| Formula | Space group | Case | Method | Remark | Result |
|---|---|---|---|---|---|
| Mn2PdGa | I4/mmm | (114) surface | ML-RPBE | - | adsorption energy of H by RPBE -0.35 eV |
| tetragonal Sn (100)/orthorhombic Sr3P4 (100) junction, lattice match 3 | - | - | ML-r2SCAN+rVV10 | this method failed a lab check | work of separation 0.90 J/m² |
| non-crystalline Te50S27Si13La10 | - | - | ML-r2SCAN+rVV10 | a learned potential made the glass | formation energy -0.44 eV/atom |
| Li4ScAl3Te8 | No. 62 | - | ML-r2SCAN+rVV10 | - | mean electron mass 1.48 electron masses |
| Cu2CdSnSe2S2 | C2 | Al on Sn's site | ML-r2SCAN with HSE06 band edges | further charges may be stable | transition level above valence band (+1/0) 0.01 eV |
| VAs2 | Pnma | - | ML-r²SCAN | - | shear modulus 87 GPa |
| U3P2O11 | No. 29 | - | ML-r2SCAN+U+rVV10 | - | mean electron mass 18.1 electron masses |
| orthorhombic SrGd2O4 (100)/cubic GaP (110) junction | - | - | ML-r2SCAN+rVV10 | this method failed a lab check | work of separation 0.79 J/m² |
| Li2InIrS4 | R-3m | - | ML-r2SCANh | - | predicted band gap 2.17 eV |
| Fr2ZrSi3O9 | No. 176 | - | ML-r2SCAN+rVV10 | - | predicted band gap 5.30 eV |
| Cs8Mg3ZnI4Br4Cl8 | No. 107 | - | ML-r2SCAN+rVV10 | - | mean electron mass 0.48 electron masses |
| non-crystalline Se64Si15Te11In10 | - | - | ML-r2SCAN+rVV10 | a learned potential made the glass | formation energy -0.30 eV/atom |
| Mn3Fe9GeIr12Rh4 | No. 47 | (112) face | ML-GGA-PBEsol | - | work function 4.97 eV |
| BaMg3SnN4 | No. 88 | - | ML-r²SCAN | - | energy of formation -0.75 eV per atom |
| NaBa2LaTi4O12 | No. 139 | N replacing O | ML-HSE | further charges may be stable | transition level above valence band (0/-1) 1.49 eV |
| Re3Al gate on amorphous HfSiO4 | - | - | ML-r²SCAN | a learned potential made the glass | unrelaxed work of separation 1.47 J/m² |
| Ga5SbTe2 | No. 121 | - | ML-r2SCAN+rVV10 | - | mean electron mass 0.079 electron masses |
| Pb (001) in contact with MoB (110) | - | - | ML-r2SCAN+rVV10 | this method failed a lab check | work of separation 1.54 J/m² |
| Cu2BaSiSe2S2 | No. 5 | N replacing Se | ML-DD-RSH-CAM | further charges may be stable | transition level above valence band (0/-1) 1.14 eV |
| Mg4AlZn2 | No. 12 | - | ML-r²SCAN | - | plasma frequency 6.37 eV |
| amorphous Al0.73Si0.27O1.169N0.311 | - | - | ML-r²SCAN | a learned potential made the glass | static dielectric constant 8.1 |
| SnCl2 | C2 | Cl migration by the vacancy mechanism, charge: -1, path: the easiest | ML-HSE06 on a learned potential's paths | - | migration barrier 0.23 eV |
| a-SiO2/(Sn,Ta)Ox/a-HfO2 (Sn:Ta = 75:25 in the interlayer) | - | - | ML-r²SCAN | a learned potential made the glass; this method failed a lab check; the HfO2 is largely crystalline | threshold shift -0.092 V |
| Ir(111) on LaInO3(010) (orthorhombic perovskite structure) | - | - | ML-r2SCAN+rVV10 with HSE06 band edges | - | electron barrier 2.16 eV |